Surrogate-model predictions

| formula | space group | system | functional | remark | result |
|---|---|---|---|---|---|
| monoclinic HfO2 | P21/c | Sc substituting for Hf paired with a N atom at an interstitial site | ML-HSE06 | - | binding energy for Sc_Hf(-1) + N_i(+1) → Sc_Hf–N_i(0) 0.62 eV |
| tungstenite (WS2) | P63/mmc | complex of a nitrogen atom occupying a sulfur site and interstitial sodium | surrogate HSE06 | - | binding energy (positive if they attract) (N_S(-1) + Na_i(+1) → N_S–Na_i(0)) 0.77 eV |
| wurtzite ZnO | - | Nb_Zn-Cr_i complex | surrogate HSE06 | - | complex binding energy with E_F at the conduction band's bottom 0.6 eV |
| zinc-blende GaAs | - | Se on As's site next to interstitial K | ML-estimated HSE06 | shallow levels aren't counted | +2/0 thermodynamic level below the CBM 0.14 eV |
| 3C-SiC | F-43m | complex of an Al atom occupying a C site and Te at a C site | estimated HSE06 | - | neutral complex dissociation energy 1.78 eV |
| Ge | Fd-3m | interstitial Nb atom in the +2 charge state, diamond-cubic | ML-predicted HSE06 | - | migration enthalpy 1.57 eV |
| θ-Al2O3 | C2/m | 1NN complex of an empty Al lattice site with the V_Al defect | ML-estimated HSE06 | shallow levels aren't counted | energy of the +1/0 transition above the valence band top 0.58 eV |
| m-ZrO2 | - | interstitial Cr as a nearest neighbour of a single B atom replacing Zr | estimated HSE06 | - | binding energy (positive if they attract) (between neutral defects) 4.53 eV |